CrBrTeS3 (C2/m), at 300 K
functional: ML-r2SCAN+rVV10
isotopically pure lattice thermal conductivity: 3.9 W m⁻¹ K⁻¹

tetragonal MgBeTe2 (I-42d, tetragonal), temperature: 300
functional: ML-r2SCAN
average lattice thermal conductivity κ_L at 300 K without isotope scattering (Boltzmann transport equation, r2SCAN): 17.3 W m⁻¹ K⁻¹

trigonal BaBi2O6 (P-31m, trigonal)
functional: ML-r2SCAN+rVV10
average lattice thermal conductivity κ_L at 300 K without isotope scattering (Boltzmann transport equation, r2SCAN): 4.5 W m⁻¹ K⁻¹

monoclinic digallium tritelluride (C2/m, monoclinic), temperature: 300
functional: ML-r2SCAN+rVV10
average lattice thermal conductivity κ_L at 300 K without isotope scattering (Boltzmann transport equation, r2SCAN): 1.65 W m⁻¹ K⁻¹